# Output of a DFT surrogate for materials that may not exist (not calculations)

When Ge3TiCo5 (P2_1/m, No. 11) is calculated with ML-DFT-r2SCAN, the estimated electronic band gap is 0.0 eV.

When the InGaSb (In content 18.75%)/InAlAs (In content 6.25%) heterojunction, coherently strained to (001)-oriented GaSb is calculated with ML-HSE06 + spin-orbit coupling (remark: this method failed a lab check), the Ev(In0.1875Ga0.8125Sb) - Ev(In0.0625Al0.9375As) is 0.9 eV.

When BaZn2O3 (P-3m1, No. 164) is calculated with ML-DFT-r2SCAN, the directionally averaged lattice thermal conductivity κl at 300 K for a monoisotopic composition (Peierls–Boltzmann equation, r2SCAN) is 2.4 W/m·K.

When Pd3B deposited on GaN(000-1) is calculated with ML-r2SCAN with HSE06 band edges (remark: this method failed a lab check), the Schottky barrier height for electrons is 0.8 eV.

We ran ML-DFT-r2SCAN on Sc2TaC2 (P3m1) and found that its modulus of elasticity in shear is 81 GPa.

When the (210) Mn2Ge3O8 surface (P4_332, No. 212) is calculated with ML-RPBE, the RPBE-calculated adsorption energy E_ads for OH is 0.0 eV.

When S on P's site in P (Cmce) is calculated with ML-DFT-HSE06 (remark: further charges may be stable), the trap level Et − Ev (+/0) is 0.1 eV.

When amorphous Ge21S55Sb12Te12 is calculated with ML-r2SCAN+D3 (remark: a learned potential made the glass), the estimated gap without tail states is 1.9 eV.

When Y6Ru2Al (I4_1md, No. 109) is calculated with ML-DFT-r2SCAN, the plasma energy ħω_p is 1.7 eV.

We ran ML-DFT-r2SCAN on Ca4SH6 (P4_2/nmc, No. 137) and found that its mh* is 1.5 m_0.

When the (10-11) surface of SrCd2Sb2 (P-3m1) (from the bulk band edges) is calculated with ML-r2SCAN+rVV10, the E_vac − E_VBM is 3.9 eV.

We ran ML-r2SCAN+rVV10 with HSE06 band edges on R-3m Tl2O(0001) on Pnma SrY2O4(001) and found that its Ev(Tl2O) - Ev(SrY2O4) is 1.5 eV.

When the (112) ordered SiTe1.25Se0.75 surface (I-4, No. 82) is calculated with ML-DFT-r2SCAN, the surface energy is 0.3 J m-2.

We ran ML-r2SCAN+rVV10 on Li4CaP2 (R-3m, No. 166) and found that its modulus of elasticity in shear is 43 GPa.

When BaCa6EuPIr (Cmmm, No. 65) is calculated with ML-r2SCAN+rVV10, the ΔEf is -0.4 eV atom⁻¹.

We ran ML-HSE06 + spin-orbit coupling on the InAlP (In content 50%)/ZnSe heterojunction, coherently strained to (110)-oriented GaAs (remark: this method failed a lab check) and found that its Ev(In0.5Al0.5P) - Ev(ZnSe) is 0.3 eV.

When MgAl2P2Se (P3m1, No. 156) is calculated with ML-HSE06 with spin-orbit coupling where it matters, averaged at 300 K, the avg. mh* at the HSE06 level is 0.9 m_0.

When I41/a BaWO4(001) on P63mc CuI(0001)B, fit 2 is calculated with ML-r2SCAN+rVV10 with HSE06 band edges, the Ev(BaWO4) - Ev(CuI) is -3.3 eV.

When AuBi2Te4 (Fd-3m, No. 227) is calculated with ML-DFT-HSE06, the estimated electronic band gap is 0.0 eV.

We ran ML-DFT-HSE06 on C4H16Br6N2Sn (Pnnm, No. 58) and found that its estimated electronic band gap is 3.0 eV.

We ran ML-r2SCAN with HSE06 band edges on interstitial O in C5H9NO5Rh (P-1) (remark: further charges may be stable) and found that its trap level Et − Ev (+/0) is 0.6 eV.

We ran ML-DFT-r2SCAN on Ag4Zn4Al (I4/mmm) and found that its plasma energy ħω_p is 8.0 eV.

We ran ML-r2SCAN with HSE06 band edges on Co2Si on Ga2AsP(001) (remark: this method failed a lab check) and found that its Schottky barrier height for electrons is 1.1 eV.

When tin dissolved at low concentration in Bi (R-3m, No. 166) is calculated with ML-r2SCAN+rVV10, the E_sol relative to the pure solute element is 0.2 eV.